Note: every value here is a machine-learned estimate of the named method's result; none was calculated or measured. Some random noise has been added.

The ML-HSE06 binding energy (neutral defects, positive = bound) for the Ptᵢ-Au_Ge complex in zinc-blende SiGe (ordered arrangement of the alloy atoms) is 1.1 eV.
ML-HSE06 vacancy-dopant cluster binding energy (amount by which the neutral cluster lies below all its isolated neutral parts) for the vacancy-centred SiP2V cluster in diamond-cubic Ge (Fd-3m): about 2.5 eV.
If ML-HSE06 is used for a nearest-neighbor Au_Si–Br_Si pair in zinc-blende SiGe (chemically ordered alloy), the resulting pair binding energy (positive if bound) for neutral defects is 1.7 eV.
ML-HSE06 predicts the binding energy (positive if they attract) (between neutral defects) for Ga on Ge's site next to Nb on Ge's site in diamond-cubic Ge (Fd-3m) to be 0.59 eV.
Question: For C on Si's site next to N on Ge's site in zinc-blende SiGe (F-43m, an ordered alloy), what is the binding energy of the complex for neutral pair from neutral constituents (energy cost of separating the pair) in ML-HSE06? Answer: 1.11 eV.
In ML-HSE06, the Eb for neutral pair from neutral constituents (isolated defects minus complex) associated with a substitutional nickel dopant adjacent to a substitutional calcium dopant (Ni_Si–Ca_Si) in diamond cubic Si (Fd-3m) is 1.73 eV.
The value we adopt for the ML-HSE06 trapping energy (energy released when the neutral cluster binds one more neutral interstitial) of the defect in α-Ge made by adding one Pd atom in an interstitial position to a complex of one vacancy and two Si on adjoining lattice sites is 3.8 eV.
The ML-HSE06 number for the total neutral-cluster binding energy of a vacancy decorated with one Se and one Te on adjacent substitutional sites in diamond-cubic germanium is about 4.98 eV.
Within ML-HSE06, the binding energy (positive if they attract) (between neutral defects) for Ca on Ge's site next to interstitial Zn in diamond-cubic Ge (Fd-3m) comes to 2.1 eV.
For a system consisting of a substitutional vanadium impurity neighboring a substitutional In impurity in diamond-cubic Ge, the ML-HSE06 binding energy Eb for neutral defects (positive means attraction) is about 0.33 eV.
Note on a silver–tin defect pair (AgSi–SnSi) in Si: binding energy (positive if they attract) (between neutral defects) with ML-HSE06 is about 0.1 eV.
